Approximate values: calculated results with some random noise added.

Estimated CBO (arsenene relative to ZrNI) for arsenene/ZrNI bilayer (approximate r2SCAN+rVV10 with HSE06 band edges): 0.1 eV.
The CBO (MoSi₂N₄ relative to WSTe) for MoSi₂N₄/WSTe bilayer, according to approximate r2SCAN+rVV10 with HSE06 band edges, is about -0.8 eV.
Within the approximate r2SCAN+rVV10 with HSE06 band edges approximation, the CBO (BiOCl relative to antimonene) for BiOCl/antimonene bilayer takes the value -0.93 eV.
System: GaSe/GeBi₂Te₄ bilayer; functional: approximate r2SCAN+rVV10 with HSE06 band edges; CBO (GaSe relative to GeBi₂Te₄): 1.3 eV.
Checked the approximate r2SCAN+rVV10 with HSE06 band edges CBO (WSi₂N₄ relative to GeSe) for WSi₂N₄/GeSe bilayer and got about -0.10 eV.
Approximate r2SCAN+rVV10 with HSE06 band edges CBO (GaS relative to PbBi₂Te₄) for GaS/PbBi₂Te₄ bilayer: about 1.5 eV.
Modelling ScOBr/MgBr₂ bilayer with approximate r2SCAN+rVV10 with HSE06 band edges, one finds that the CBO (ScOBr relative to MgBr₂) is about -1.2 eV.
For HfSSe on Mo0.75W0.25Se2, the CBO (HfSSe relative to Mo₀.₇₅W₀.₂₅Se₂) expected from approximate r2SCAN+rVV10 with HSE06 band edges is about -1.03 eV.
In the case of WSi2N4 on CdPSe3, the CBO (WSi₂N₄ relative to CdPSe₃) from approximate r2SCAN+rVV10 with HSE06 band edges is about 0.88 eV.
The approximate r2SCAN+rVV10 with HSE06 band edges prediction for the CBO (SnS₂ relative to HfNBr) of SnS2 on HfNBr is -0.77 eV.
The approximate r2SCAN+rVV10 with HSE06 band edges prediction for the CBO (PdS₂ relative to WSSe) of PdS₂/WSSe bilayer is about -0.7 eV.
If you need the CBO (GaS relative to HfSSe) for GaS/HfSSe bilayer, approximate r2SCAN+rVV10 with HSE06 band edges gives about 1.7 eV.
Here the CBO (HfS₂ relative to MoTe₂) for HfS₂/MoTe₂ bilayer is given by approximate r2SCAN+rVV10 with HSE06 band edges as about -1.08 eV.
Density functional theory with approximate r2SCAN+rVV10 with HSE06 band edges puts the CBO (LaOCl relative to HfSe₂) for LaOCl/HfSe₂ bilayer at about 2.75 eV.
Q: What is the approximate r2SCAN+rVV10 with HSE06 band edges CBO (LaOCl relative to PbI₂) for LaOCl/PbI₂ bilayer? A: about 2.65 eV.
For reference, the approximate r2SCAN+rVV10 with HSE06 band edges CBO (Ca(OH)₂ relative to PtTeS) for Ca(OH)₂/PtTeS bilayer (remark: unreliable, as it has next to no gap) is about 4.39 eV.
